potassium yttrium plutonium selenide (K2YPuSe4) (P2/m); ML-r2SCAN+rVV10; density of states effective mass of holes: 2.13 mₑ
YGaSi2O7 (C2); ML-r²SCAN; density of states effective mass of holes: 5.3 mₑ